These calculated values have been blurred a little, so none is exact.

Checked the approximate r²SCAN (VASP, relaxed) energy change on segregation from the bulk for silicon contacted by amorphous Ti₀.₅₀Si₀.₅₀ (sample 14) with Sb in place of Si at site 4 of plane 3 (4 neighboring Si atoms) and got -0.90 eV.
Q: What is the approximate r2SCAN vacancy–solute binding energy (positive values indicate attraction) for migration of the Ge_Ru–V_Ru pair in ruthenium? A: 0.51 eV.
For the migration barrier for 3D percolation of interstitial H (Hᵢ) diffusion in zinc oxide (charge state +1), approximate HSE06 yields 0.5 eV.
The approximate r2SCAN prediction for the vacancy–solute binding energy (positive values indicate attraction) of migration of the Mo_Ta–V_Ta pair in tantalum (Im-3m, no. 229, bcc) is 0.2 eV.
Approximate r²SCAN with HSE06 band edges Schottky barrier height for electrons for Pt on N-terminated diamond(111) (remark: this method failed its lab check): 1.98 eV.
The approximate r²SCAN (VASP, relaxed) functional places the electron barrier height shift for the B-on-Si substitution with 1 Ti, 1 Ge and 3 Si neighbours at the a-Ti₀.₅₀(Si,Ge)0.50-on-Si₀.₅Ge₀.₅ contact (layer 1, site 1, sample 1) at about 0.07 eV.
For Al on Ga's site next to Zn on Ga's site in beta-Ga2O3 (C2/m), the E_bind ((Al_Ga–Zn_Ga) (q = +1) from Al_Ga (q = 0) + Zn_Ga (q = +1), isolated defects minus complex) at the approximate PBE0 level of theory is 0.3 eV.
In the case of a defect pair of F on the O site and a Mg monovacancy in magnesium oxide, the trap depth E_c − E_t (+1/+2) from approximate HSE06 is about 6.44 eV.
With exchange and correlation described by approximate r²SCAN+rVV10 with HSE06 band edges, the valence band offset ΔE_v (positive if lower in CdSe) for BaAu₂P₄ (001) (Fddd) on CdSe (10-10) (P6₃mc) is about 0.0 eV.
The electron barrier height shift obtained with approximate HSE06 + spin-orbit coupling for the Se-on-Si substitution with 1 Ti, 2 Ge and 2 Si neighbours at the a-Ti₀.₆₂(Si,Ge)0.38-on-Si₀.₅Ge₀.₅ contact (layer 2, site 3, sample 2) is about -0.23 eV.
Within approximate r2SCAN, the energy to transfer the dopant from the Al₀.₂₅Ga₀.₇₅As interior to the interface for O in place of As at the interface of Al0.25Ga0.75As on GaAs(001) (0.78×10¹⁴ per cm²) comes to about -0.1 eV.
Modelling a defect pair of Ti on the Si site and a C monovacancy in 4H-silicon carbide with approximate HSE06, one finds that the trap level E_t − E_v (-1/0) is about 2.05 eV.
The approximate r2SCAN value of the lowest energy found at a separation of 2.99 Å relative to the nearest-neighbor pair (charge state 0) for a defect pair of C on the B site and C on the N site in cubic boron nitride is about 1.5 eV.
The approximate PBE0 result for the trap level E_t − E_v (+1/+3) of a defect pair of In on the Ga site and a Ga interstitial in monoclinic gallium(III) oxide is 3.8 eV.
If approximate HSE06 is used for C in place of Si at the interface of GaP on Si(001) (1.69×10¹⁴ per cm²), the resulting segregation energy from bulk Si is about -0.36 eV.
Approximate r2SCAN predicts the migration barrier for 3D percolation for interstitial Ru (Ruᵢ) diffusion in zinc telluride (charge state 0, unpaired electrons: 2) (remark: The search reached its limit of time before it had tried every likely hop, so a lower path is likelier than usual) to be 1.03 eV.
The table lists the approximate r2SCAN valence band offset ΔE_v (positive if lower in Si) for the heterojunction formed by GaP on (001)-oriented Si as about -0.63 eV.
Within the approximate HSE06 approximation, the E_bind (neutral defects, isolated defects minus complex) for a defect pair of C on the Si site and P on the Si site in alpha-quartz silica (P3₂21, no. 154) takes the value about 1.07 eV.
